At the ML-r2SCAN+rVV10 level, the (11-20) surface of Y3CuSnS7 (P63) shows a VBM depth below vacuum of 4.8 eV.

According to ML-DFT (r2SCAN), the (010) surface of KYbTi2O6 (Pmn21) has a VBM depth below vacuum of 5.8 eV.

At the ML-r2SCAN+U+rVV10 level, the (100) BeAl5Cr2GaO13 surface (Fd-3m, No. 227) shows a VBM depth below vacuum of 5.8 eV.

According to ML-DFT (r2SCAN), the (110) BaGd2HfO6 surface (Cmc2_1, No. 36) has a VBM depth below vacuum of 4.9 eV.

At the ML-DFT (r2SCAN) level, the (010) YSc3Te6 surface (C2/m, No. 12) shows a VBM depth below vacuum of 5.3 eV.

At the ML-DFT (r2SCAN) level, the (210) surface of MgSnN2 (Pmc21) shows a VBM depth below vacuum of 5.1 eV.

At the ML-r2SCAN+U level, the (100) surface of NaFe2O2(BO3) (Pbam, No. 55) shows a VBM depth below vacuum of 5.5 eV.

According to ML-r2SCAN+rVV10, the (010) surface of C3H12N12O3 (P-1) has a VBM depth below vacuum of 6.3 eV.

According to ML-DFT (r2SCAN), the (210) CsTcO3N surface (Pnma, No. 62) has a VBM depth below vacuum of 5.2 eV.

According to ML-DFT (r2SCAN), the (20-1) BaNiGe5Bi2O15 surface (C2/c, No. 15) has a VBM depth below vacuum of 5.8 eV.

At the ML-r2SCAN+rVV10 level, the (001) HfTeS surface (P2_1/m, No. 11) shows a VBM depth below vacuum of 5.3 eV.

According to ML-DFT (r2SCAN), the (010) surface of Ga2AlN3 (Imm2) has a VBM depth below vacuum of 6.0 eV.

According to ML-DFT (r2SCAN), the (010) BaB2O4 surface (Pccn, No. 56) has a VBM depth below vacuum of 6.0 eV.

According to ML-r2SCAN+rVV10, the (103) Ba2SrO3 surface (Immm, No. 71) has a VBM depth below vacuum of 3.2 eV.

According to ML-r2SCAN+U, the (001) ZnMn2FeO6 surface (C2/m, No. 12) has a VBM depth below vacuum of 5.4 eV.

According to ML-r2SCAN+U, the (101) MgAs2O6 surface (C2/m, No. 12) has a VBM depth below vacuum of 8.0 eV.